Neural-network predictions:

With ML-r2SCAN+U, we obtain for Na3Ni2Pd2CO9 in #7 an electron density-of-states effective mass of 4.3 m0.

Calculations on AgBS2 in #122 with ML-DFT (r2SCAN) yield an elastic stiffness constant C13 of 80 GPa.

Calculations on Ca16La24Ge5Pb25 in #82 with ML-DFT (r2SCAN) yield an imaginary part of the interband dielectric function at 5 eV of 6.96.

With ML-r2SCAN+U shifted to the HSE06 gap, we obtain for Mg6O5F7 in #1 a direct-transition absorption coefficient α(589 nm) of 0.0 per μm.

Calculations on LaRuSn2 in #11 with ML-DFT (r2SCAN) yield a spectral reflectance R(λ) at 633 nm of 47.2 %.

With ML-DFT (r2SCAN), we obtain for Sr9Mg6Si5O25 in #160 (absolute temperature 300 K) a median relaxation time of heat-carrying phonons of 3.57 ps.

Calculations on P4/nmm PrOCl(001) on I-42m Cu2CdGeTe4(110) with ML-r2SCAN+rVV10 yield an interfacial dipole energy of -0.02 eV.

With ML-r2SCAN+rVV10, we obtain for Ca2YGa6Te3S14 in #9 (absolute temperature 300 K) a lattice thermal conductivity along the c axis of 0.77 W/(m·K).